Task: estimate the ML-r²SCAN with HSE06's shift result for a-Lu3As31Se66 (at.%) (remark: a learned potential made the glass; this method failed a lab check).
Answer: estimated Tauc bandgap E_g 1.55 eV

Q: What does ML-r2SCAN meta-GGA give for triclinic K9Ti2Sn4N9O3 (space group P1, triclinic)?
A: The high-frequency dielectric constant is 4.17.

Q: What does an ML model of a dielectric-dependent hybrid + spin-orbit coupling give for the LaSc0.5In0.5O3/KNbO3 interface, (001) orientation, at the in-plane lattice constant of BaSnO3 (remark: this method failed a lab check)?
A: The valence band offset (LaSc0.5In0.5O3 relative to KNbO3) is -0.31 eV.

Q: What does ML-r2SCAN meta-GGA give for triclinic Ca4HfTi3Si4O20(1-10) surface (space group P-1, triclinic)?
A: The ionization energy is 6.69 eV.

Q: What does ML-DD-RSH-CAM give for H in an interstitial position in cooperite (platinum(II) sulfide) (remark: further charges may be stable)?
A: The transition level ε(0/1+) measured from the VBM is 1.62 eV.

Task: estimate the ML-r²SCAN with HSE06 band edges result for LaRh3 on top of CdSe (10-10) (remark: this method failed a lab check).
Answer: Φ_Bn -0.39 eV

Task: estimate the ML-r2SCAN meta-GGA result for tetragonal magnesium aluminum selenide MgAl2Se4 (space group I-4, tetragonal).
Answer: isotopically pure average lattice thermal conductivity at 300 K (r2SCAN, BTE) 8.0 W/m·K

Q: What does ML-HSE06 hybrid DFT give for RbAlBr6 (space group P1)?
A: The estimated VBM–CBM gap is 3.49 eV.

Task: estimate the ML-r2SCAN meta-GGA result for In83Ge8As9 amorphous alloy (at.%) (remark: a learned potential made the glass).
Answer: static relative permittivity 25.9

Task: estimate the ML-r2SCAN meta-GGA result for the (10-11) surface of Ba2Mn17 (space group R-3m).
Answer: nitrogen adsorption energy calculated with the r²SCAN functional -1.59 eV

Q: What does ML-r²SCAN+rVV10 with HSE06 band edges give for Ce at the In position in cubic indium aluminum antimonide InAl3Sb4 (space group P-43m, cubic) (remark: further charges may be stable)?
A: The transition level ε(0/1+) measured from the VBM is 0.06 eV.

Q: What does ML-r2SCAN meta-GGA give for the dilute limit of Ag doping in α-tantalum?
A: The solution energy relative to the elemental solute is 1.00 eV.

Task: estimate the ML-r2SCAN meta-GGA result for Ni59Nb16B25 amorphous alloy (at.%) (remark: a learned potential made the glass).
Answer: energy of formation from the elements -0.20 eV/atom

Q: What does ML-r2SCAN meta-GGA give for hexagonal gadolinium platinum germanide Gd2PtGe2 (space group P6/mmm, hexagonal)?
A: The formation enthalpy is -1.08 eV/atom.

Q: What does ML-r²SCAN+rVV10 give for triclinic Fe14Sb2Te7Se3O7 (space group P-1, triclinic)?
A: The formation enthalpy is -0.57 eV/atom.

Task: estimate the ML-DFT (PBEsol) result for the (101) surface of SrHfO3 (space group Pnma).
Answer: E_surf 1.37 J/m²